Machine-learning estimates, not calculations

formula; method; remark; work of separation [J/m^2]
WB (001) (I41/amd) grown on Li2Te (110) (Fm-3m); ML-r2SCAN+rVV10; this method failed a lab check: work of separation; 0.9
MnSb (10-10) (P63/mmc) grown on BaSrTi2O6 (100) (I4mm) [perovskite (110)]; ML-r2SCAN+rVV10; this method failed a lab check: work of separation; 1
Ta2C (01-11) (P-3m1) grown on RuB2 (001) (Pmmn); ML-r2SCAN+rVV10; -; 4.6
Ti2AlC (0001) (P63/mmc) grown on La2Si2O7 (001) (P21/c); ML-r2SCAN+rVV10; this method failed a lab check: work of separation; 1.9
Pm-3m CuAu3(111) on Fm-3m Rh(111); ML-r2SCAN+rVV10; -; 3.2
Ba2PbO4 (112) (I4/mmm) grown on K2S3 (110) (Cmc21); ML-r2SCAN+rVV10; -; 0.7
InI (001) (Cmcm) grown on KLaO2 (0001) (R-3m); ML-r2SCAN+rVV10; -; 0.3
Ca (001)/Mo-terminated Mo3Si (001) interface; ML-r2SCAN+rVV10; this method has passed no lab check, and failed one on pairs that react; 2.1
TiN (100) (Fm-3m) grown on SrTl (111) (Pm-3m); ML-r2SCAN+rVV10; -; 1
C2/c MgGeO3(11-1) on I4/mcm CsN3(100); ML-r2SCAN+rVV10; -; 0.8
Ti2InN (0001) (P63/mmc) grown on Cs2ZrCl6 (111) (Fm-3m); ML-r2SCAN+rVV10; this method failed a lab check: work of separation; 0.5
Pn-3m Ag2O(100) on Cmce KO(110); ML-r2SCAN+rVV10; -; 1.2